orthorhombic RbInO2 (Fdd2, no. 43) by ML-DFT (r2SCAN) → enthalpy of formation -1.7 eV atom⁻¹
InP/GaAs0.3125Sb0.6875 on InP(110) by ML-HSE06+SOC (remark: this method failed a lab check) → valence band lineup (InP measured from GaAs0.3125Sb0.6875) -1.0 eV
orthorhombic CaRbPO4 (Cmcm, no. 63) by ML-hybrid DFT (HSE06) → high-frequency relative permittivity 2.6
Sr2GaGe (P21/m), neutral Ga vacancy, Ga-rich by ML-DFT (r2SCAN) → formation enthalpy 1.4 eV
monoclinic Zn3Be2O5 (C2, no. 5) by ML-DFT (r2SCAN) → enthalpy of formation -2.1 eV atom⁻¹
monoclinic KTi8I6Cl17 (P21, no. 4), temperature: 300 K by ML-r²SCAN+U+rVV10 → isotopically pure κph 0.7 W/m·K
monoclinic TiNbPd (C2/m, no. 12), (010) slab by ML-DFT (r2SCAN) → workfunction 4.2 eV
CuAlTe2(001) on a ThSiO4(100) substrate by ML-r²SCAN+rVV10 with HSE06 band edges → valence band lineup (CuAlTe2 measured from ThSiO4) 2.7 eV
tetragonal CaSc3Fe6Re2Ge8 (I-4m2, no. 119), (100) slab by ML-DFT (r2SCAN) → γ_surf 1.5 J m⁻²
Be(0001) on BaSO4(100) (baryte structure) by ML-r²SCAN+rVV10 (remark: this method failed a lab check) → work of separation 0.4 J m⁻²
β-Al0.25In0.5Ga1.25O3–β-(Al0.75In0.25)2O3 heterointerface, coherently strained to (001)-oriented β-Al1.25Ga0.75O3 by an ML model of a dielectric-dependent hybrid+SOC (remark: this method failed a lab check) → conduction band lineup (β-Al1.5In0.5O3 measured from β-Al0.25In0.5Ga1.25O3) 1.1 eV
orthorhombic FeTe2 (Pnnm, no. 58), O substituting for Te (O_Te), optimal growth conditions for forming the defect by ML-r²SCAN with HSE06 band edges (remark: further charges may be stable) → defect formation energy at mid-gap 3.3 eV
tetragonal Sc4SnTe3 (I4/mmm, no. 139) by ML-r²SCAN+rVV10 → free-carrier plasma frequency 3.7 eV
tetragonal Ca2Ni7GaBi3 (I-4m2, no. 119), Ca_i diffusion, path: the easiest by ML-r²SCAN on a learned potential's paths → migration energy 0.5 eV
monoclinic MgInAu2O6 (C2/c, no. 15) by ML-r²SCAN+U → modulus of rigidity 46 GPa
monoclinic GaNb(PO4)2 (C2/m, no. 12) by ML-DFT (r2SCAN) → hole mass 6 m_0